Estimated by a model fitted to DFT

| formula | functional | remark | work of separation [J/m2] |
|---|---|---|---|
| I4/mmm NbPd3(001) on I41/amd BaCu2O2(001) | surrogate r2SCAN+rVV10 | this method failed a lab check: work of separation | 2.8 |
| rhombohedral Ni3Se2 (10-11) covered by orthorhombic Ir3Si4 (100) | surrogate r2SCAN+rVV10 | - | 1.8 |
| zinc-blende ZnTe (100) covered by cubic Sc3InN (110) | surrogate r2SCAN+rVV10 | this method failed a lab check: work of separation | 1.7 |
| R-3m HgIn(01-12) on Fm-3m YB12(100) | surrogate r2SCAN+rVV10 | - | 1.6 |
| Fm-3m Pt(100) on F-43m CuBr(110) | surrogate r2SCAN+rVV10 | this method failed a lab check: work of separation | 1.4 |
| trigonal Sm2O2S (0001) covered by TiSi2-type RuAl2 (001) | surrogate r2SCAN+rVV10 | - | 1.3 |
| trigonal TiTe2 (0001) covered by hexagonal LaGa2 (0001) | surrogate r2SCAN+rVV10 | - | 1.7 |
| tetragonal XeF2 (101) covered by face-centered cubic Ni (110) | surrogate r2SCAN+rVV10 | this method failed a lab check: work of separation | 2.6 |
| tetragonal BaTiO3 (100) covered by defect chalcopyrite ZnAl2Se4 (001) | surrogate r2SCAN+rVV10 | - | 1.4 |
| cubic SrMg (110) covered by δ-Ni2Si (100) | surrogate r2SCAN+rVV10 | - | 2.6 |
| orthorhombic RuB2 (100) covered by tetragonal MnGa (001) | surrogate r2SCAN+rVV10 | - | 4 |
| bcc Li (110) covered by cubic CoSi (110) | surrogate r2SCAN+rVV10 | - | 2.3 |
| P21/m TaS3(10-2) on P2/c ZnWO4(010) | surrogate r2SCAN+rVV10 | this method failed a lab check: work of separation | 0.3 |
| Pm-3m MgPd(110) on I4mm BaSrTi2O6(100) [perovskite (110)] | surrogate r2SCAN+rVV10 | this method failed a lab check: work of separation | 1.5 |
| P63/mmc LiO(10-12) on Pnnm RuSb2(110) | surrogate r2SCAN+rVV10 | - | 1 |
| interface between Co (0001) and NiSi2 (110) (fluorite type) | surrogate r2SCAN+rVV10 | this method has passed no lab check, and failed one on pairs that react | 4.1 |
| rhombohedral Sb2TeSe2 (0001) covered by cubic Pd3Sn (111) | surrogate r2SCAN+rVV10 | this method failed a lab check: work of separation | 0.9 |
| orthorhombic Ba2ZnAs2 (010) covered by cubic BAs (100) | surrogate r2SCAN+rVV10 | - | 1.3 |
| Fd-3m C(100) on Fm-3m Cs2SnCl6(100) | surrogate r2SCAN+rVV10 | - | 0.2 |
| Pm-3m TbMg(100) on P4/nmm InBi(001) | surrogate r2SCAN+rVV10 | - | 2 |
| P-62m Pt2Ge(10-10) on Fd-3m LaRh2(100) | surrogate r2SCAN+rVV10 | - | 3.4 |
| cubic AlSb (110) covered by orthorhombic MgB4 (101) | surrogate r2SCAN+rVV10 | - | 1.5 |
| antiperovskite Ti3AlC (100) covered by fcc Ac (100) | surrogate r2SCAN+rVV10 | - | 2.2 |
| Pm-3m YAg(110) on F-43m CdS(110) | surrogate r2SCAN+rVV10 | this method failed a lab check: work of separation | 1.9 |
| rhombohedral B (11-20) covered by cubic BeS (110) | surrogate r2SCAN+rVV10 | - | 1.6 |
| β-BeO2H2 (001) covered by cubic SnTe (100) | surrogate r2SCAN+rVV10 | - | 0.4 |
| C15 NdMg2 (111) covered by orthorhombic Cu3Sn (001) | surrogate r2SCAN+rVV10 | - | 2.2 |
| cubic TiRu (110) covered by orthorhombic Cu2SnTe3 (010) | surrogate r2SCAN+rVV10 | - | 2.2 |
| Mo(110) on MoB2(01−12) (rhombohedral MoB2 structure) | surrogate r2SCAN+rVV10 | this method has passed no lab check, and failed one on pairs that react | 4.4 |
| rhombohedral KLaO2 (0001) covered by pyrochlore Bi2Ir2O7 (111) | surrogate r2SCAN+rVV10 | this method failed a lab check: work of separation | 0.8 |
| orthorhombic antiperovskite Ba3GeO (010) covered by cubic TmAu (100) | surrogate r2SCAN+rVV10 | this method failed a lab check: work of separation | 1.3 |
| interface between Mg (0001) and WB (112) (α-MoB type) | surrogate r2SCAN+rVV10 | this method has passed no lab check, and failed one on pairs that react | 2.4 |